# Estimates from a network trained on simulations

ML-r2SCAN+rVV10 predicts that BiCrBPTe6 [P-1] has an electron effective mass m* of 0.82 m₀.
ML-r2SCAN with HSE06 band edges gives the Tl self-interstitial in O3TlY [Ibca, orthorhombic] (growth conditions giving the lowest defect formation energy) (remark: further charges may be stable) a defect formation energy at mid-gap of 1.63 eV.